Within ML-r2SCAN+rVV10 with HSE06 band edges, hexagonal Nb₄AlC₃(0001) on a ReO3-type ScF₃(110) substrate (remark: this method failed a lab check) is found to have an Ec − EF at the interface of 1.87 eV. Fm-3m Ag(111) on P-3m1 CaMg2Sb2(0001) was studied in ML-r2SCAN+rVV10 with HSE06 band edges (remark: this method failed a lab check), where its Ec − EF at the interface equals 0.67 eV. P-6m2 MoC(11-20) on R-3c Fe2O3(0001) was studied in ML-r2SCAN+rVV10 with HSE06 band edges (remark: this method failed a lab check), where its Ec − EF at the interface equals 1.04 eV. Within ML-r2SCAN+rVV10 with HSE06 band edges, hexagonal V₂AlC(101̄0) on a cubic pyrochlore Ca₂Nb₂O₇(110) substrate (remark: this method failed a lab check) is found to have an Ec − EF at the interface of 0.39 eV. R-3m Sb(0001) on Pm-3m SrZrO3(110) was studied in ML-r2SCAN+rVV10 with HSE06 band edges (remark: this method failed a lab check), where its Ec − EF at the interface equals 1.88 eV. Within ML-r2SCAN+rVV10 with HSE06 band edges, Fm-3m Au(111) on I4/mmm Ba2ZrO4(110) (remark: this method failed a lab check) is found to have an Ec − EF at the interface of 2.25 eV. Within ML-r2SCAN+rVV10 with HSE06 band edges, orthorhombic BaAg₂(121) on a yellow TlI(010) substrate (remark: this method failed a lab check) is found to have an Ec − EF at the interface of 0.13 eV. Fm-3m Ir(110) on F-43m CdSe(110) was studied in ML-r2SCAN+rVV10 with HSE06 band edges (remark: this method failed a lab check), where its Ec − EF at the interface equals -0.21 eV.